ML estimates for real and hypothetical materials

[ML-r2SCAN] (100) BiGaInN3 surface [Pna21]: valence band maximum below the vacuum level = 4.86 eV